Surrogate-model predictions

According to ML-HSE06, B on Si's site next to Re on Zr's site in ZrSiO4 [I41/amd] (remark: shallow levels aren't counted) has an E(1-/2-) - E_VBM of 5.84 eV.

According to ML-estimated HSE06, the Se_O–Li_i center in m-hafnium oxide (remark: shallow levels aren't counted) has an E(5+/3+) - E_VBM of 0.99 eV.

At the ML-predicted HSE06 level, the Al_Si–F_Si center in 4H-silicon carbide (remark: shallow levels aren't counted) shows an E(1+/0) - E_VBM of 1.03 eV.

At the ML-predicted HSE06 level, the Hf_Sc–Mn_i center in bixbyite scandium oxide (remark: shallow levels aren't counted) shows an E(1+/0) - E_VBM of 4.6 eV.

At the ML-estimated HSE06 level, Sb on Zr's site next to Sr on Zr's site in monoclinic ZrO2 [P21/c] (remark: shallow levels aren't counted) shows an E(1-/3-) - E_VBM of 3.96 eV.

At the estimated HSE06 level, the Ca_Ge–Fe_i center in hexagonal germanium dioxide (remark: shallow levels aren't counted) shows an E(1+/0) - E_VBM of 1.74 eV.

According to ML-predicted HSE06, the Pt_Si–Cl_i center in silicon-I (remark: shallow levels aren't counted) has an acceptor ionization energy (0/1-) of 0.93 eV.